{"compound": "Ca in Ti at 700 K", "method": "ML-r2SCAN", "intergranular segregation free energy [eV]": -0.3}
{"compound": "H solute in Ni at 500 K", "method": "ML-r2SCAN", "intergranular segregation free energy [eV]": -0.3}
{"compound": "Ca-doped hcp-Co at 600 K", "method": "ML-r2SCAN", "intergranular segregation free energy [eV]": -1.4}
{"compound": "P solute in Mo at 550 K", "method": "ML-r2SCAN", "intergranular segregation free energy [eV]": -1.8}
{"compound": "Ca solute in Rh at 600 K", "method": "ML-r2SCAN", "intergranular segregation free energy [eV]": -1.2}
{"compound": "As solute in Al at 750 K", "method": "ML-r2SCAN", "intergranular segregation free energy [eV]": -0.5}
{"compound": "Cl-doped hcp-Co at 900 K", "method": "ML-r2SCAN", "intergranular segregation free energy [eV]": -1.1}
{"compound": "C solute in Al at 800 K", "method": "ML-r2SCAN", "intergranular segregation free energy [eV]": -0.5}
{"compound": "Ta solute in Al at 900 K", "method": "ML-r2SCAN", "intergranular segregation free energy [eV]": -0.3}
{"compound": "C-doped hcp-Co at 850 K", "method": "ML-r2SCAN", "intergranular segregation free energy [eV]": -0.5}
{"compound": "Sn solute in Pd at 650 K", "method": "ML-r2SCAN", "intergranular segregation free energy [eV]": -0.2}
{"compound": "B in Ru at 400 K", "method": "ML-r2SCAN", "intergranular segregation free energy [eV]": -1.7}